At the ML-r²SCAN level, RuVTa2 (P4/mmm, tetragonal) shows a bulk modulus of 242 GPa.